{"formula": "H-doped Al at 500 K", "xc": "ML-r2SCAN", "free energy of solute segregation to grain boundaries [eV]": -0.20}
{"formula": "Ti-doped Cu at 650 K", "xc": "ML-r2SCAN", "free energy of solute segregation to grain boundaries [eV]": -0.43}
{"formula": "Y-doped Ta at 600 K", "xc": "ML-r2SCAN", "free energy of solute segregation to grain boundaries [eV]": -0.96}
{"formula": "Zn-doped Au at 900 K", "xc": "ML-r2SCAN", "free energy of solute segregation to grain boundaries [eV]": -0.19}